Estimates for ideal, clean interfaces

With ML-r2SCAN+rVV10, we obtain for the titanium(III) oxide (0001)/sodium antimonide (0001) interface (remark: this method failed a lab check: work of separation) a W_sep of 1.1 J/m².

Calculations on Tl(0001) on ZnO(11−20) (wurtzite structure) with ML-r2SCAN+rVV10 (remark: this method failed a lab check: a work of adhesion's change between two substrates) yield a W_sep of 0.7 J/m².

Calculations on the ErMg(111)/HoTl(111) interface with ML-r2SCAN+rVV10 yield a W_sep of 2.65 J/m².

With ML-r2SCAN+rVV10, we obtain for tungsten(110) deposited on yttrium oxyfluoride (0001) (remark: this method failed a lab check: a work of adhesion's change between two substrates) a W_sep of 0.64 J/m².

Calculations on Pm-3m Ti3AlC(111) on F-43m AlAs(110) with ML-r2SCAN+rVV10 (remark: this method failed a lab check: work of separation) yield a W_sep of 2.3 J/m².

With ML-r2SCAN+rVV10, we obtain for gold(001) deposited on yttrium tantalate (−111) (remark: this method failed a lab check: a work of adhesion's change between two substrates) a W_sep of 0.69 J/m².

Calculations on the indium fluoride (10-14)/TiNb3O6(10-11) interface with ML-r2SCAN+rVV10 yield a W_sep of 1.79 J/m².

With ML-r2SCAN+rVV10, we obtain for the titanium monosilicide (210)/t-HfO2(001) interface (remark: this method failed a lab check: work of separation) a W_sep of 1.8 J/m².

With ML-r2SCAN+rVV10, we obtain for the cubic carbon(100)/polar orthorhombic zirconia(100) interface a W_sep of 2.73 J/m².

With ML-r2SCAN+rVV10, we obtain for silver(111) deposited on potassium tantalate (110) (remark: this method failed a lab check: a work of adhesion's change between two substrates) a W_sep of 0.63 J/m².

Calculations on the Ta2Ni(211)/calcium(110) interface with ML-r2SCAN+rVV10 yield a W_sep of 2.16 J/m².

With ML-r2SCAN+rVV10, we obtain for the palladium diantimonide (111)/magnesium(0001) interface a W_sep of 1.93 J/m².

Calculations on the MgAu(100)/LaRh2(111) interface with ML-r2SCAN+rVV10 yield a W_sep of 2.42 J/m².

With ML-r2SCAN+rVV10, we obtain for the tantalum carbide (100)/GaO2H(100) interface (remark: this method failed a lab check: work of separation) a W_sep of 0.6 J/m².

With ML-r2SCAN+rVV10, we obtain for the tantalum diarsenide (10-1)/cadmium(0001) interface a W_sep of 0.9 J/m².

With ML-r2SCAN+rVV10, we obtain for P6/mmm YSi2(10-10) on P6/mmm NbB2(0001) a W_sep of 3.95 J/m².